Output of a DFT surrogate for materials that may not exist.

When BaCaZnMoO6 in F-43m, #216 is calculated with ML-DFT (r2SCAN), the piezoelectric stress coefficient e33 maximized over crystal orientation is 1.5 C m⁻².
We ran ML-DFT (r2SCAN) on BaCd(IO3)4 in P1, #1 and found that its piezoelectric stress coefficient e33 maximized over crystal orientation is 1.3 C m⁻².
When Sr2ZnGeS4 in Pc is calculated with ML-DFT (r2SCAN), the piezoelectric stress coefficient e33 maximized over crystal orientation is 0.5 C m⁻².
We ran ML-DFT (r2SCAN) on Mg3BaAl4O10 in Pca21 and found that its piezoelectric stress coefficient e33 maximized over crystal orientation is 0.5 C m⁻².
We ran ML-DFT (r2SCAN) on MgRa3O4 in P-43m, #215 and found that its piezoelectric stress coefficient e33 maximized over crystal orientation is 0.9 C m⁻².
When ScOF (scandium oxyfluoride) in P-6m2, #187 is calculated with ML-DFT (r2SCAN), the piezoelectric stress coefficient e33 maximized over crystal orientation is 1.1 C m⁻².
We ran ML-r²SCAN+rVV10 and r²SCAN on AgNbS4 in P1 and found that its piezoelectric stress coefficient e33 maximized over crystal orientation is 0.5 C m⁻².
When FeTiPaO6 in P42nm, #102 is calculated with ML-r²SCAN+U and HSE06, the piezoelectric stress coefficient e33 maximized over crystal orientation is 0.4 C m⁻².
When CdIn4P4Se in R3m is calculated with ML-r²SCAN+rVV10 and r²SCAN, the piezoelectric stress coefficient e33 maximized over crystal orientation is 0.1 C m⁻².
When Ca3SrAl4O10 in Pca21, #29 is calculated with ML-DFT (r2SCAN), the piezoelectric stress coefficient e33 maximized over crystal orientation is 0.2 C m⁻².
We ran ML-DFT (r2SCAN) on LuSc3(BO3)4 in R32, #155 and found that its piezoelectric stress coefficient e33 maximized over crystal orientation is 0.7 C m⁻².
We ran ML-r²SCAN+rVV10 and HSE06 on Cs6MnTe4 in P63mc, #186 and found that its piezoelectric stress coefficient e33 maximized over crystal orientation is 0.2 C m⁻².
When Ga2SiSe in I-42d is calculated with ML-DFT (r2SCAN), the piezoelectric stress coefficient e33 maximized over crystal orientation is 0.5 C m⁻².
When Ga7Te10 in R32, #155 is calculated with ML-r²SCAN+rVV10 and r²SCAN, the piezoelectric stress coefficient e33 maximized over crystal orientation is 0.0 C m⁻².
When Gd3WO6(ScO3) in P63, #173 is calculated with ML-r²SCAN and HSE06, the piezoelectric stress coefficient e33 maximized over crystal orientation is 0.8 C m⁻².
When AlGaCu4Ge2O8 in I-4, #82 is calculated with ML-r²SCAN+rVV10 and r²SCAN, the piezoelectric stress coefficient e33 maximized over crystal orientation is 0.5 C m⁻².